{"formula": "hexagonal Au2 Ca3 In3 Rh1", "sg": "P-62m", "xc": "ML-r2SCAN meta-GGA", "density [g/cm³]": 7.84}
{"formula": "trigonal Ca1 Se3 Sr2", "sg": "P-3m1", "xc": "ML-r2SCAN+rVV10", "universal anisotropy index": 0.66}